compound  symmetry  case  theory  γ_surf [J/m²]
Ca5VN5  Pbcm  (0 0 1) face  ML-r2SCAN+rVV10  1.25